## CoMo3S3Br14 [No. 8]
ML-r2SCAN+U+rVV10 results
effective mass of holes: 7 m_0

## Na2CoO2 [No. 14]
ML-r2SCAN+U results
effective mass of holes: 14 m_0

## tin tetrabromide (SnBr4) [No. 14]
ML-r2SCAN+rVV10, averaged at 300 K results
average hole effective mass: 5 m_0

## FeAlNiS4 [Imma]
ML-r2SCAN results
effective mass of holes: 0.9 m_0